{"formula": "P-3m1 MgI2(0001) on P42/mnm SnO2(110)", "xc": "ML-r2SCAN+rVV10 with HSE06 band edges", "valence band step from SnO₂ to MgI₂ [eV]": 2.13}
{"formula": "β-MoTe₂(001)/cubic BaSnO₃(110) interface, lattice match 2", "xc": "ML-r2SCAN+rVV10 with HSE06 band edges", "remark": "this method failed a lab check", "n-SBH [eV]": -0.17}